{"compound": "Ge8Te7Se", "space_group": "R3m", "system": "neutral Ge vacancy, Ge-rich", "method": "ML-r2SCAN+rVV10", "formation energy [eV]": -0.07}
{"compound": "Ga₃Al electrode on amorphous ZrO₂", "method": "ML-r2SCAN", "remark": "a learned potential made the glass; this method failed a lab check", "eWF [eV]": 3.81}
{"compound": "hexagonal MoS₂(0001) on a ZrSi₂(001) substrate", "method": "ML-r2SCAN+rVV10", "remark": "this method failed a lab check", "interfacial work of separation [J m-2]": 0.50}
{"compound": "Ru(Ir) alloy at 500 K", "method": "ML-r2SCAN", "Gibbs free energy of grain boundary segregation [eV]": -0.17}